Estimated by a model fitted to DFT

With surrogate r2SCAN+rVV10, we obtain for P6/mmm YGa$_{2}$(10-11) deposited on Fm-3m Ag(111) a work of separation of 1.94 J/m^2.

With surrogate r2SCAN+rVV10, we obtain for Fm-3m Au(100) deposited on F-43m CdS(110) (remark: this method failed a lab check: work of separation) a work of separation of 1.04 J/m^2.

With surrogate r2SCAN+rVV10, we obtain for Fm-3m LiCl(100) on F-43m AlAs(100) a work of separation of 0.33 J/m^2.

Calculations on P4/nmm BiOBr(001) deposited on P4/nmm SrHCl(001) with surrogate r2SCAN+rVV10 yield a work of separation of 0.49 J/m^2.